Estimated by a model fitted to DFT

When β′-NbRu(110)/tetragonal CrO2(110) is calculated with surrogate r2SCAN+rVV10, the work of separation is 3.47 J/m².

We ran surrogate r2SCAN+rVV10 on monoclinic Sr2Ru3O10(10-1)/cubic GaP(110) (remark: this method failed a lab check: work of separation) and found that its work of separation is 1.97 J/m².

We ran surrogate r2SCAN+rVV10 on P63/mmc Re(10-11) on Pnma MoO3(100) (remark: this method failed a lab check: work of separation) and found that its work of separation is 2.09 J/m².

We ran surrogate r2SCAN+rVV10 on rhombohedral Y2C(0001)/rhombohedral MgPSe3(0001) (remark: this method failed a lab check: work of separation) and found that its work of separation is 2.39 J/m².